- amorphous C45N35Si20 at 2.755 g/cm³: ML-r2SCAN+rVV10 (remark: a learned potential made the glass) Young's modulus of elasticity 258 GPa
- Y2PtAl3 (P63/mmc): ML-r²SCAN Drude plasma energy ħΩ_p 3.3 eV
- ZnTe/InAs0.5625P0.1875Sb0.25 on InAs(001): ML-HSE06 + spin-orbit coupling (remark: this method failed a lab check) conduction band step from ZnTe to InAs0.5625P0.1875Sb0.25 -1.4 eV
- HgGa4As4S(010) surface (Cm), from the bulk band edges: ML-HSE VBM depth below vacuum 5.4 eV
- Fd-3m LaRu2(111) on Pbam Bi2Al4O9(100): ML-r2SCAN+rVV10 (remark: this method failed a lab check) work of separation W_sep 2.9 J m-2
- Y2Zr2O7 (P-1), (01-1) surface, from the bulk band edges: ML-HSE VBM depth below vacuum 7.4 eV
- Ir (Fm-3m), dilute Ti dopant: ML-r²SCAN ΔH_sol (elemental solute reference) -2.9 eV
- amorphous 54.5Lu2O3·24.1Ta2O5·21.4HfO2: ML-r2SCAN with HSE06's shift (remark: a learned potential made the glass; this method failed a lab check) estimated Tauc band gap 5.0 eV
- GdBi17Sb6Te36 (Pm): ML-r2SCAN+rVV10 shear modulus 14 GPa
- Sr2Co3Si5 (Ibam): ML-r²SCAN shear modulus 66 GPa
- La6Nb3C2N7 (I4mm), (112) surface: ML-r²SCAN electron work function 2.3 eV
- AgScO2 (R-3m): ML-HSE estimated energy band gap 3.5 eV
- Ca4NiO5 (I4/m): ML-r2SCAN+U, with HSE06's ε∞ static dielectric constant ε_0 20
- PrIn2BiF12 (P-1): ML-DD-r2SCANH with spin-orbit coupling (remark: 4f levels left out) estimated energy band gap 8.5 eV
- La2ZnAl(001) surface (P4/mmm): ML-RPBE ΔE_OH* (RPBE) -1.6 eV
- amorphous 87.7SnO2·7Al2O3·5.3ZnO: ML-r2SCAN with HSE06's shift (remark: a learned potential made the glass; this method failed a lab check) estimated Tauc band gap 2.4 eV
- ZrSi2/InP(100) Schottky contact: ML-r²SCAN γ_int -0.2 J m-2
- amorphous 70ZnO·17GeO2·13ZrO2: ML-r2SCAN+rVV10 (remark: a learned potential made the glass) ΔE_f -1.9 eV per atom
- ThHfO4 (P21/m): ML-HSE ε_inf 4.2
- Ba2Pd4AgGa3 (P-4m2): ML-r²SCAN estimated energy band gap 0.0 eV
- Ba2NiN2 (I4/mmm), iron substitutional on nickel (FeNi): ML-HSE (remark: further charges may be stable) (+1/0) thermodynamic transition level above the valence band edge 0.9 eV
- P63/mmc AgCoO2(10-10) on Fm-3m CaO(100): ML-r2SCAN+rVV10 with HSE06 band edges valence band step from CaO to AgCoO2 -0.7 eV
- Nb3TcB4 (Imm2): ML-r²SCAN shear modulus 202 GPa
- CdZn3Te4 (P-43m), lithium substitutional on cadmium (LiCd): ML-HSE (remark: further charges may be stable) (0/-1) thermodynamic transition level above the valence band edge 0.1 eV
- LuAgSb3Au3O15 (P-1): ML-r2SCANh formation enthalpy -1.1 eV per atom
- CsCl-type SmRh(110) on a hexagonal BaAgP(10-10) substrate: ML-r2SCAN+rVV10 with HSE06 band edges (remark: this method failed a lab check; 4f levels left out) E_c − E_F at the interface 0.5 eV
- IrCu2Ge2 (P-3m1): ML-r²SCAN intrinsic resistivity at 300 K 17 μΩ-cm
- monoclinic BiSe2(100)/tetragonal AgLaOS(001) interface: ML-r2SCAN+rVV10 with HSE06 band edges valence band step from AgLaOS to BiSe2 -0.2 eV
- RuInAl2 (P-421m): ML-r2SCAN+rVV10 shear modulus 67 GPa
- NaYOsH6 (C2/c): ML-HSE ε_inf 4.5
- Bi4Se5S (P21/m), (10-1) surface, from the bulk band edges: ML-HSE VBM depth below vacuum 5.6 eV
- BaYAgSe2S (P-1): ML-HSE ε_inf 6.1